ML estimates

We ran ML-r²SCAN+rVV10 with HSE06 band edges on IrO2(100) on top of InSe(0001) [P-6m2] (remark: this method failed a lab check) and found that its electron Schottky barrier is 0.65 eV.
When melt-quenched amorphous In15Te60Se25 is calculated with ML-r²SCAN+rVV10 (remark: a learned potential made the glass), the Young's modulus E is 21.8 GPa.